A machine-learned model estimated all of the following values to approximate the stated functional; they are not calculations or measurements. Some random noise has been added.

Density functional theory with estimated hybrid DFT (HSE06) puts the binding energy (positive if they attract) (between neutral defects) for N on Si's site next to Ru on Si's site in diamond cubic Si (Fd-3m) at 1.5 eV.
If you need the binding energy of the complex for neutral defects (energy cost of separating the pair) for a substitutional aluminum dopant next to an interstitial molybdenum atom in Si, estimated hybrid DFT (HSE06) gives 1.37 eV.
Property: trap binding energy (last interstitial only, all species neutral, positive if trapped); system: a monovacancy with three B substituted in its first shell in diamond cubic Si (Fd-3m) with an extra molybdenum atom between lattice sites attached; estimated hybrid DFT (HSE06) value: about 4.01 eV.
The estimated hybrid DFT (HSE06) result for the binding energy (positive if they attract) (between neutral defects) of a Ta(i)-F(i) pair in zincblende Si0.5Ge0.5 (F-43m, alloy in an ordered configuration) is 1.0 eV.
Modelling the Pb(001)/rock salt-type TaN(110) boundary decorated with 8.3e14 atoms/cm² of hydrogen (remark: this method has passed no lab check, and failed one on pairs that react) with estimated r²SCAN+rVV10, one finds that the relaxed separation energy per unit area is 0.53 J/m².
Next is an overlayer of Au(111) on MoB(112) with boron at 1/4 monolayer coverage at the buried interface (remark: not checked against measurements), where estimated DFT (r2SCAN) puts the separation energy per unit area (after relaxation, impurity kept on the side that minimizes the energy) at 2.0 J/m².
Estimated r²SCAN+rVV10 predicts the relaxed film-substrate work of separation for the Zn(0001)/NbB(111) boundary decorated with 7.3e14 sulfur atoms per square centimetre (remark: this method has passed no lab check, and failed one on pairs that react) to be 0.7 J/m².
System: the Au(111)/SrO-terminated SrTiO3(001) stack with oxygen impurities at 9.9e14 cm⁻² between the layers (remark: this method failed a lab check: a work of adhesion's change between two substrates); functional: estimated r²SCAN+rVV10; work of separation (relaxed, with the impurity staying on whichever surface gives the lower energy): about 1.1 J/m².
Within estimated r²SCAN+rVV10, the film-substrate work of separation (including relaxation, with the impurity remaining on the surface where it is more stable) for Sn(100) on AlF3(01-12) with 7.3 atoms/nm² of manganese between them (remark: this method failed a lab check: a work of adhesion's change between two substrates) comes to 0.3 J/m².
According to estimated hybrid DFT (HSE06), the binding energy (positive if they attract) (between neutral defects) for a pair made of a copper-on-boron substitution and chromium in an interstitial position in c-boron nitride equals 4.62 eV.
Result for a film of Ni(111) on HfSiO4(100) with chlorine impurities at 8.9e14 cm⁻² at the interface (remark: this method failed a lab check: a work of adhesion's change between two substrates), estimated r²SCAN+rVV10 level, relaxed work of separation (impurity left on the energetically preferred surface): 0.31 J/m².
The estimated DFT (r2SCAN) value of the interfacial dopant segregation energy for interstitial manganese at the interface that Ge(110) forms with ZrGe (remark: an idealized interface) is -2.8 eV.
The estimated hybrid DFT (HSE06) functional places the incremental interstitial binding energy for a single silver interstitial trapped by the S3V complex in germanium (remark: all defects neutral) at about 2.3 eV.
The estimated hybrid DFT (HSE06) value of the E_b (positive = bound) for neutral defects for a vacancy of In next to Be on In's site in bixbyite In2O3 (Ia-3) is 1.1 eV.
Result for interstitial Nb next to interstitial Nb in 3C-SiC (F-43m), estimated hybrid DFT (HSE06) level, complex binding energy for neutral pair from neutral constituents (energy cost of separating the pair): about 3.4 eV.
The estimated DFT (r2SCAN) data give the energy of segregation (dopant at the optimal interface site minus dopant in the semiconductor) for the Cl_i defect in the interfacial region of WGe2/Si(110) (remark: an idealized interface) as about -3.4 eV.
What does estimated DFT (r2SCAN) give for the work of separation (relaxed, with the impurity staying on whichever surface gives the lower energy) of the In(101)/YF3(010) stack with 3.6e14 atoms/cm² of chlorine between the layers (remark: not checked against measurements)? 0.17 J/m².
